A fitted model's guesses for possibly hypothetical materials.

ML-r²SCAN+U run on ZnAlPtO4 [Imma] finished: bulk over shear modulus = 2.65
ML-r2SCAN run on La2Rh4Ni3V [P-4m2, No. 115] finished: states at Fermi level with spin-orbit coupling = 0.65 per eV per atom
ML-HSE06 run on CuGaTeS [I2_12_12_1, No. 24] finished: refractive index = 2.85
ML-r2SCAN run on SrBr2F8 [I-4] finished: electron mass (in the ab plane) = 3.8 m_e
ML-r²SCAN+U run on BaFeO2 [P3_121, No. 152] finished: largest spin moment within a sphere = 3.29 μB
ML-r2SCAN run on La2Pt9Zn16 [Immm, No. 71] finished: interband ε2 (0.5 eV) = 106
ML-r2SCAN run on YMgPd4Sn2 [R-3m] finished: Poisson ratio = 0.356
ML-r²SCAN with HSE06 band edges run on Mg2SrO3 [Cmc2_1, No. 36], hydrogen interstitial (H_i), optimal growth conditions for forming the defect (remark: further charges may be stable) finished: formation energy with Fermi level at valence band top (charge -1) = 5.60 eV
ML-r²SCAN+rVV10 shifted to the HSE06 gap run on Ni2Bi9P5S15 [Ama2, No. 40] finished: onset of direct absorption at 1 per μm = 1.73 eV
ML-r2SCAN run on CoNb3 [I4/mmm, No. 139] finished: spin polarisation of current = -7 %
ML-r²SCAN + SOC run on InGeNbO5 [Pnma] finished: conduction spin splitting coefficient α = 0.0000 eV Å
ML-r²SCAN+rVV10 run on AgAcSnS3 [P21/m] finished: predicted least direct gap = 1.71 eV